# Output of a DFT surrogate for materials that may not exist

rhombohedral Li-Mg-Co compound LiMgCo4 (R-3m, No. 166) by ML-r2SCAN → plasma energy 5.7 eV
monoclinic Fe-Pd-Au compound Fe2Pd4Au3 (C2/m, No. 12) by ML-r2SCAN → plasma energy 5.1 eV
trigonal Sc6Zn12IrPd4Au3 (P-3m1, No. 164) by ML-r2SCAN → plasma energy 3.5 eV
orthorhombic Sr-Y-Mg compound SrYMg6 (Amm2, No. 38) by ML-r2SCAN → plasma energy 3.8 eV
tetragonal Sc2Ti4Al5GaPd6 (I4/mmm, No. 139) by ML-r2SCAN → plasma energy 2.6 eV
trigonal manganese iron tin germanide (Mn4Fe4SnGe3) (P-3m1, No. 164) by ML-r2SCAN → plasma energy 3.6 eV
orthorhombic Hf-Nb-Tc compound Hf2Nb9Tc (Pmm2, No. 25) by ML-r2SCAN → plasma energy 5.2 eV
monoclinic magnesium nickel germanide (MgNi3Ge2) (C2/m, No. 12) by ML-r2SCAN → plasma energy 3.6 eV